A fitted model's guesses

Within ML-r2SCAN+rVV10, a neutral Te vacancy in NaBa3SbTe2 [Cc] is found to have a net magnetic moment of the vacancy supercell relative to the pristine supercell of 0.00 Bohr magnetons.
The neutral point defect $\mathrm{V_{C}}$ in ScTi$_3$C$_4$ [R$\bar{3}$m] was studied in ML-DFT-r2SCAN, where its net magnetic moment of the vacancy supercell relative to the pristine supercell equals 0.00 Bohr magnetons.
Within ML-DFT-r2SCAN, the neutral point defect $\mathrm{V_{Ga}}$ in Ga$_4$Cs$_5$ [I4/mmm] is found to have a net magnetic moment of the vacancy supercell relative to the pristine supercell of 0.08 Bohr magnetons.
A neutral O vacancy in RbWO3 [Pm-3m] was studied in ML-DFT-r2SCAN, where its net magnetic moment of the vacancy supercell relative to the pristine supercell equals 0.00 Bohr magnetons.
Within ML-DFT-r2SCAN, the neutral point defect $\mathrm{v_{Au}}$ in AuV$_2$Si$_2$ [I4/mmm] is found to have a net magnetic moment of the vacancy supercell relative to the pristine supercell of 0.01 Bohr magnetons.
A neutral Ag vacancy in KNa2CuAg2Sb2 [C2/m] was studied in ML-r2SCAN+rVV10, where its net magnetic moment of the vacancy supercell relative to the pristine supercell equals 0.00 Bohr magnetons.
The neutral point defect $\mathrm{V_{O}}$ in Sr$_4$Ru$_4$O$_{11}$ [Pm] was studied in ML-DFT-r2SCAN, where its net magnetic moment of the vacancy supercell relative to the pristine supercell equals -0.01 Bohr magnetons.
Within ML-DFT-r2SCAN, the neutral point defect $\mathrm{V_{La}}$ in SrLaPd$_2$P$_2$ [P$\bar{3}$m1] is found to have a net magnetic moment of the vacancy supercell relative to the pristine supercell of 0.01 Bohr magnetons.
Within ML-r2SCAN+rVV10, the neutral point defect $\mathrm{V_{Te}}$ in Ce$_2$GeTe$_4$ [C2/m] is found to have a net magnetic moment of the vacancy supercell relative to the pristine supercell of 0.33 Bohr magnetons.
The neutral point defect $\mathrm{V_{O}}$ in PuH$_2$BrO$_2$ [P2$_1$/m] was studied in ML-DFT-r2SCAN, where its net magnetic moment of the vacancy supercell relative to the pristine supercell equals -0.01 Bohr magnetons.
A neutral La vacancy in La6Pt5 [Immm] was studied in ML-DFT-r2SCAN, where its net magnetic moment of the vacancy supercell relative to the pristine supercell equals 0.00 Bohr magnetons.
The neutral point defect $\mathrm{V_{Pt}}$ in FeRhPt$_2$ [I4/mmm] was studied in ML-DFT-r2SCAN, where its net magnetic moment of the vacancy supercell relative to the pristine supercell equals -0.48 Bohr magnetons.
The neutral point defect $\mathrm{V_{W}}$ in WCoGa [Pnma] was studied in ML-DFT-PBEsol, where its net magnetic moment of the vacancy supercell relative to the pristine supercell equals 0.00 Bohr magnetons.
The neutral point defect $\mathrm{v_{O}}$ in NbV$_2$RhO$_9$ [Pmc2$_1$] was studied in ML-DFT-r2SCAN, where its net magnetic moment of the vacancy supercell relative to the pristine supercell equals 0.01 Bohr magnetons.
A neutral Au vacancy in Na4CuAuSb2 [Pmma] was studied in ML-r2SCAN+rVV10, where its net magnetic moment of the vacancy supercell relative to the pristine supercell equals 0.93 Bohr magnetons.
Within ML-DFT-r2SCAN, the neutral point defect $\mathrm{V_{O}}$ in SrMnO$_3$ [C2/c] is found to have a net magnetic moment of the vacancy supercell relative to the pristine supercell of 0.01 Bohr magnetons.